At the ML-r²SCAN level, PdNiFeMg [F-43m] shows an interband ε_2 at 1.25 eV of 16.4.
At the ML-r²SCAN level, Zr3CuC4 [P2/c] shows an interband ε_2 at 1.25 eV of 23.1.
At the ML-r²SCAN level, Cr2BiTe4Os4Pd5 [Cmmm] shows an interband ε_2 at 1.25 eV of 26.5.
According to ML-r²SCAN, Ca6Zn7 [Pbam] has an interband ε_2 at 1.25 eV of 23.0.
At the ML-r²SCAN level, CaSnCu2Br [P-1] shows an interband ε_2 at 1.25 eV of 11.5.
At the ML-r²SCAN level, Sn7Pt2Ba3 [Cmmm] shows an interband ε_2 at 1.25 eV of 25.7.
According to ML-r²SCAN, Ba3NaSi23 [Pm-3n] has an interband ε_2 at 1.25 eV of 9.6.
At the ML-r²SCAN level, RuMnSi [Im-3m] shows an interband ε_2 at 1.25 eV of 20.8.
According to ML-r²SCAN, Ru2CaSb3 [P4/mbm] has an interband ε_2 at 1.25 eV of 20.2.
At the ML-r²SCAN level, In2AuZr [R-3m] shows an interband ε_2 at 1.25 eV of 27.1.
At the ML-r²SCAN level, InPt4Ce [F-43m] shows an interband ε_2 at 1.25 eV of 29.0.
At the ML-r²SCAN level, BiSc2Mg4CeN4 [I4/mmm] shows an interband ε_2 at 1.25 eV of 8.4.
At the ML-r²SCAN level, BaIn3Ni2Pt2Au3 [P-6m2] shows an interband ε_2 at 1.25 eV of 24.3.
At the ML-r²SCAN level, PbPd2Hf3Ce [Cm] shows an interband ε_2 at 1.25 eV of 29.6.
At the ML-r²SCAN level, AuRh2Ta3 [P4/mmm] shows an interband ε_2 at 1.25 eV of 28.5.
According to ML-r²SCAN, Ir3AgCu3Sc7Hf2 [Imm2] has an interband ε_2 at 1.25 eV of 27.5.
According to ML-r²SCAN, Sr3In4Al2 [C2/m] has an interband ε_2 at 1.25 eV of 24.0.
According to ML-r²SCAN, Ca3Mg2Zn9Si2Au8 [R-3m] has an interband ε_2 at 1.25 eV of 33.2.
According to ML-r²SCAN, Co12In3Al [Pmmm] has an interband ε_2 at 1.25 eV of 31.1.
At the ML-r²SCAN level, Cr2ScN3 [Immm] shows an interband ε_2 at 1.25 eV of 10.9.
According to ML-r²SCAN, Sr2In4Co3Ge [P-4m2] has an interband ε_2 at 1.25 eV of 30.5.
At the ML-r²SCAN level, Ga2Ir2MgY [P-3m1] shows an interband ε_2 at 1.25 eV of 28.8.
According to ML-r²SCAN, Zr6InBi [P-3] has an interband ε_2 at 1.25 eV of 32.5.
At the ML-r²SCAN level, GaNi7As2 [I4/mmm] shows an interband ε_2 at 1.25 eV of 41.9.